Estimated by a model fitted to DFT

α-gallium nitride, F-Cl pair (F_N–Cl_i); estimated HSE06; association energy (positive means attraction) for F_N•• + Cl_i• → (F_N–Cl_i)•••: -0.68 eV
α-alumina, Na-W pair (Na_Al–W_Al); ML-predicted HSE06 (remark: shallow levels aren't counted); transition level ε(2+/+) measured from the VBM: 0.32 eV
orthorhombic yttrium fluoride, interstitial B (B_i) diffusion, charge state +3; ML-predicted r2SCAN; migration barrier: 1.06 eV
rutile tin dioxide (P4_2/mnm, no. 136), Be-Ga pair (Be_Sn–Ga_Sn); ML-predicted HSE06 (remark: shallow levels aren't counted); transition level ε(2-/3-) measured from the VBM: 2.11 eV
wurtzite aluminum nitride (P6_3mc, no. 186), Mn-N pair (Mn_Al–N_i); surrogate HSE06; association energy (positive means attraction) for n-type limit, E_F = E_c: -0.81 eV
cubic zinc selenide, Al-Cr pair (Al_Zn–Cr_i); ML-HSE06 (remark: shallow levels aren't counted); transition level ε(3+/2+) measured down from the CBM: 2.34 eV
c-indium oxide, Ag-Ta pair (Ag_In–Ta_In); surrogate HSE06 (remark: shallow levels aren't counted); transition level ε(+/0) measured from the VBM: 0.8 eV
HfSiO4 (I41/amd), W on Hf's site next to Zn on Si's site; ML-estimated HSE06; association energy (positive means attraction) for W_Hf′ + Zn_Si′′ → (W_Hf–Zn_Si)′′′: -0.42 eV
zinc-blende Si0.5Ge0.5, Sn on the Ge site complexed with vanadium at an interstitial site, atomically ordered alloy; ML-predicted HSE06 (remark: shallow levels aren't counted); transition level ε(2+/+) measured from the VBM: 0.25 eV
monoclinic zirconia, interstitial Re (Re_i) diffusion, charge state +1; estimated r2SCAN; migration barrier: 3.04 eV
TiO2 (I41/amd), Ca migration by the vacancy mechanism, anatase, on Ti's site, paired with a vacancy of Ti, charge -6; ML-r2SCAN; migration barrier: 2.16 eV
rock-salt magnesium oxide, Sr-Be pair (Sr_Mg–Be_i); ML-estimated HSE06 (remark: shallow levels aren't counted); transition level ε(2+/0) measured from the VBM: 5.27 eV